ML estimates

Calculations on amorphous As48Ge6Se33Te13 with ML-r2SCAN+D3 (remark: a learned potential made the glass) yield an estimated bandgap energy with band tails omitted of 1.41 eV.

Calculations on amorphous silicon-arsenic-antimony-sulfur (44 at.% Si, 21 at.% As, 8 at.% Sb and 27 at.% S) with ML-r2SCAN+D3 (remark: a learned potential made the glass) yield an estimated bandgap energy with band tails omitted of 1.63 eV.

With ML-r2SCAN+D3, we obtain for amorphous germanium-tellurium-selenium (20 at.% Ge, 56 at.% Te and 24 at.% Se) (remark: a learned potential made the glass) an estimated bandgap energy with band tails omitted of 1.09 eV.

With ML-r²SCAN, we obtain for a-Si₃₂.₂Sr₅.₂O₄₈.₁N₁₄.₄ (remark: a learned potential made the glass) an estimated bandgap energy with band tails included of 3.57 eV.

Calculations on a-Si₂₁.₇Al₉.₂Ta₄.₁Ti₁.₈O₄₇.₄N₁₅.₈ with ML-r²SCAN (remark: a learned potential made the glass) yield an estimated bandgap energy with band tails included of 2.45 eV.

With ML-HSE, we obtain for amorphous Rh43La40Si17 oxide (remark: a learned potential made the glass) an estimated bandgap energy with band tails included of 4.16 eV.

With ML-r²SCAN, we obtain for a-Al₂₉Y₆.₃Ge₃.₉O₆₀.₈ (remark: a learned potential made the glass) an estimated bandgap energy with band tails included of 4.07 eV.

With ML-r²SCAN, we obtain for a-Al₁₈.₂Si₁₀.₂La₉.₅O₆₂ (remark: a learned potential made the glass) an estimated bandgap energy with band tails included of 4.31 eV.

With ML-HSE, we obtain for a-Ga₂S₃ (remark: a learned potential made the glass) an estimated bandgap energy with band tails omitted of 3.07 eV.

With ML-r2SCAN+D3, we obtain for amorphous gallium-arsenic-selenium-sulfur (15 at.% Ga, 40 at.% As, 35 at.% Se and 10 at.% S) (remark: a learned potential made the glass) an estimated bandgap energy with band tails omitted of 1.55 eV.

With ML-r²SCAN, we obtain for a-Mg₂₀.₂Si₉.₉Ta₆.₃Al₃.₂O₆₀.₅ (remark: a learned potential made the glass) an estimated bandgap energy with band tails included of 4.12 eV.

Calculations on amorphous germanium-arsenic-selenium (23 at.% Ge, 38 at.% As and 39 at.% Se) with ML-r2SCAN+D3 (remark: a learned potential made the glass) yield an estimated bandgap energy with band tails omitted of 1.44 eV.

With ML-r²SCAN, we obtain for a-Si₁₆.₇Al₁₀.₄Ta₄.₉Y₂.₈O₆₅.₃ (remark: a learned potential made the glass) an estimated bandgap energy with band tails included of 4.04 eV.

Calculations on amorphous germanium-silicon-tellurium-selenium (38 at.% Ge, 7 at.% Si, 26 at.% Te and 29 at.% Se) with ML-r2SCAN+D3 (remark: a learned potential made the glass) yield an estimated bandgap energy with band tails omitted of 1.27 eV.

With ML-HSE, we obtain for amorphous Ge7Si8Se39S46 (remark: a learned potential made the glass) an estimated bandgap energy with band tails omitted of 2.76 eV.

With ML-HSE, we obtain for amorphous gallium-germanium-tellurium (4 at.% Ga, 33 at.% Ge and 63 at.% Te) (remark: a learned potential made the glass) an estimated bandgap energy with band tails omitted of 1.22 eV.